compound	space group	theory	interconnect figure of merit ρλ [×10⁻¹⁶ Ω m²]
rhombohedral Mo4CuZnN2	R-3m	ML-r²SCAN	14.1
cubic Zr2Sc2Fe2Si3	P2_13	ML-r²SCAN	50.2